Calculated results with some random noise added

baddeleyite-type HfO2, N on O's site next to Si on Hf's site; approximate HSE06 (remark: some electrons of N_O–Si_Hf(-2) may be the host's own; some electrons of N_O–Si_Hf(-3) may be the host's own); (-2/-3) level measured from the valence band maximum 5.72 eV